# Approximate values from a learned model for possibly hypothetical materials (not simulated directly)

We ran ML-r²SCAN on Ga4S5 [Pc] and found that its predicted least direct gap is 2.34 eV. We ran ML-HSE06 on CaMgO2 [P4/mmm] and found that its predicted least direct gap is 5.19 eV. We ran ML-HSE06 on rhombohedral KNbTeO6 [R-3] and found that its predicted least direct gap is 4.10 eV. We ran ML-HSE06 on (AsH4)2RuCl6 [Fm-3m] and found that its predicted least direct gap is 2.32 eV. When triclinic C12H10N2S6 [P-1] is calculated with ML-r2SCAN+rVV10, the predicted least direct gap is 1.05 eV. When MgScBiSe4 [P21] is calculated with ML-HSE06, the predicted least direct gap is 2.15 eV. We ran ML-r²SCAN on monoclinic nitrosonium hexafluorophosphate [Pc] and found that its predicted least direct gap is 2.91 eV. We ran ML-HSEsol on CaTi2O5 [Pnma] and found that its predicted least direct gap is 4.92 eV. When orthorhombic Mg2ThO4 [Pbam] is calculated with ML-r²SCAN, the predicted least direct gap is 4.26 eV. When Li4CoF7 [P-1] is calculated with ML-HSE06, the predicted least direct gap is 3.97 eV. We ran ML-HSE06 on trigonal Ca4ZnGa10C10 [P3m1] and found that its predicted least direct gap is 1.58 eV. When K16CaCe8Hg7O32 [P-1] is calculated with ML-HSE06, the predicted least direct gap is 3.39 eV.